Machine-learning estimates, not calculations

According to estimated r²SCAN+rVV10, a film of NdGa2(0001) [P6/mmm] on HfO2(110) [Fm-3m] (remark: this method failed a lab check: work of separation) has a work of separation of 1.9 J/m². According to estimated r²SCAN+rVV10, a film of ScB2(0001) [P6/mmm] on Pt(100) [Fm-3m] has a work of separation of 6.3 J/m². At the estimated r²SCAN+rVV10 level, Cd(0001) on ZrC(110) (rock salt structure) (remark: this method has passed no lab check, and failed one on pairs that react) shows a work of separation of 2.3 J/m². At the estimated r²SCAN+rVV10 level, Fm-3m Cu(110) on Cmcm ZrSi(001) shows a work of separation of 3.2 J/m². According to estimated r²SCAN+rVV10, a film of ZrMo2(111) [Fd-3m] on W(110) [Im-3m] has a work of separation of 6 J/m². At the estimated r²SCAN+rVV10 level, a film of Cu(110) [Fm-3m] on Ag2SeO4(001) [Fddd] (remark: this method failed a lab check: work of separation) shows a work of separation of 1.6 J/m². At the estimated r²SCAN+rVV10 level, Ru(0001) on VSi-ended V3Si(001) (A15 structure) (remark: this method has passed no lab check, and failed one on pairs that react) shows a work of separation of 5.8 J/m². According to estimated r²SCAN+rVV10, a film of GdVO4(100) [I41/amd] on NiBr2(0001) [R-3m] has a work of separation of 0.3 J/m². According to estimated r²SCAN+rVV10, a film of Mo3Ga(110) [Pm-3n] on NaBr(100) [Fm-3m] (remark: this method failed a lab check: work of separation) has a work of separation of 1 J/m². According to estimated r²SCAN+rVV10, P6/mmm TaB2(10-11) on R-3 ScCl3(0001) (remark: this method failed a lab check: work of separation) has a work of separation of 0.3 J/m². According to estimated r²SCAN+rVV10, P63/mmc Ti(0001) on Fm-3m Cs2PtCl6(110) (remark: this method failed a lab check: work of separation) has a work of separation of 2.4 J/m². According to estimated r²SCAN+rVV10, a film of Pt3Si(110) [C2/m] on Gd2BiO2(103) [I4/mmm] has a work of separation of 1.9 J/m². According to estimated r²SCAN+rVV10, a film of Pd7Se2(001) [P21/c] on BeTe(110) [F-43m] (remark: this method failed a lab check: work of separation) has a work of separation of 1.2 J/m². According to estimated r²SCAN+rVV10, a film of Nb2AlC(0001) [P63/mmc] on LaVO4(010) [P21/c] (remark: this method failed a lab check: work of separation) has a work of separation of 2.1 J/m². According to estimated r²SCAN+rVV10, a film of NiB(111) [Cmcm] on RbLuS2(10-11) [R-3m] (remark: this method failed a lab check: work of separation) has a work of separation of 0.5 J/m². According to estimated r²SCAN+rVV10, a film of Fe3C(010) [Pnma] on Nb5N6(0001) [P63/mcm] has a work of separation of 2.8 J/m². At the estimated r²SCAN+rVV10 level, a film of AlAs(110) [F-43m] on NaYS2(0001) [R-3m] shows a work of separation of 0.3 J/m². At the estimated r²SCAN+rVV10 level, a film of Tl(0001) [P63/mmc] on Ti(10-10) [P63/mmc] shows a work of separation of 2.2 J/m². According to estimated r²SCAN+rVV10, Pm-3m RuAl(110) on P4/mmm Sr2Nb5O9(001) has a work of separation of 1.8 J/m². According to estimated r²SCAN+rVV10, P63/mcm Sc5Si3(0001) on Fm-3m Rh(111) has a work of separation of 4.5 J/m². According to estimated r²SCAN+rVV10, a film of CuAl2(101) [I4/mcm] on Co2B(101) [I4/mcm] has a work of separation of 3.8 J/m². According to estimated r²SCAN+rVV10, a film of Ta2B(001) [I4/mcm] on NdScO3(101) [Pnma] (remark: this method failed a lab check: work of separation) has a work of separation of 2.2 J/m². According to estimated r²SCAN+rVV10, Si-terminated W5Si3(110) covered by V(110) (remark: this method has passed no lab check, and failed one on pairs that react) has a work of separation of 4.8 J/m². According to estimated r²SCAN+rVV10, a film of Ta3B2(100) [P4/mbm] on Ti2Se(110) [Pnnm] has a work of separation of 4.9 J/m².